Estimated by a model fitted to DFT

| Formula | Functional | Remark | Work of separation [J/m²] |
|---|---|---|---|
| C2/m NbSb2(10-1) on P42/mnm SnO2(101) | ML-r2SCAN+rVV10 | this method failed a lab check: work of separation | 1.3 |
| P-3m1 Co2AlSi2(0001) on P63/m LaBr3(10-10) | ML-r2SCAN+rVV10 | this method failed a lab check: work of separation | 0.3 |